Properties predicted by machine learning (not first-principles results).

1. Rb2SnH3Br6Cl3 [P1]: ML-r²SCAN+rVV10 mean sound speed 1.4 km/s
2. trigonal Mo3W4 [P-3]: ML-DFT-r2SCAN mean sound speed 3.4 km/s
3. LaAuGe5 [P4/mmm]: ML-DFT-r2SCAN mean sound speed 1.9 km/s
4. rhombohedral Pt3Au2Si [R-3m]: ML-DFT-r2SCAN mean sound speed 1.9 km/s
5. Be(OH)Br [Pnma]: ML-DFT-r2SCAN mean sound speed 2.3 km/s
6. orthorhombic RhIrCo4Be4 [Pmma]: ML-DFT-r2SCAN mean sound speed 4.0 km/s
7. orthorhombic CsIn5Ge4Pt3Au2 [Amm2]: ML-DFT-r2SCAN mean sound speed 1.9 km/s
8. cubic FeCu2Si [Fm-3m]: ML-DFT-r2SCAN mean sound speed 3.0 km/s
9. tetragonal AlGaCs2Te4 [I-4]: ML-r²SCAN+rVV10 mean sound speed 1.5 km/s
10. trigonal HfSr7N3 [P3m1]: ML-r²SCAN+rVV10 mean sound speed 1.9 km/s
11. Li3V2(PO4)3 [P21/c]: ML-r²SCAN+U mean sound speed 4.8 km/s
12. monoclinic MgAl3F6 [P2_1/c]: ML-DFT-r2SCAN mean sound speed 3.7 km/s